Surrogate-model predictions

TiRe (110)/Gd₂O₃ (110) interface / ML-predicted r2SCAN+rVV10 (remark: this method failed a lab check: work of separation) / work of separation W_sep: 2.4 J m-2
BiTi₈O₇ (010)/Ni₃N (0001) interface / ML-predicted r2SCAN+rVV10 / work of separation W_sep: 3.09 J m-2